Output of a DFT surrogate for materials that may not exist (not first-principles results):

ML-r2SCAN+U run on FeInMgO4 (space group Imma), at T = 300 K finished: percentage contribution of four-phonon processes to the scattering of heat-carrying phonons = 3.37
ML-r2SCAN+rVV10 run on BaCa2Bi2S6 (space group Pbcn), at 300 K finished: percentage contribution of four-phonon processes to the scattering of heat-carrying phonons = 9.2
ML-r²SCAN run on AlCe3HgS7 (space group P21), at T = 300 K finished: percentage contribution of four-phonon processes to the scattering of heat-carrying phonons = 9.5
ML-r2SCAN+rVV10 run on Ba3P4Sn2 (space group R3), at T = 300 K finished: percentage contribution of four-phonon processes to the scattering of heat-carrying phonons = 5.79
ML-r2SCAN+rVV10 run on bismuth oxychloride (space group P4/nmm), at T = 300 K finished: percentage contribution of four-phonon processes to the scattering of heat-carrying phonons = 10.3
ML-r2SCAN+rVV10 run on ErISe (space group Pmmn), at T = 300 K finished: percentage contribution of four-phonon processes to the scattering of heat-carrying phonons = 18.0
ML-r²SCAN run on AgF6InMg (space group P3), at T = 300 K finished: percentage contribution of four-phonon processes to the scattering of heat-carrying phonons = 14.2
ML-r²SCAN run on AgCoF6Ga (space group C2/c), at T = 300 K finished: percentage contribution of four-phonon processes to the scattering of heat-carrying phonons = 16.6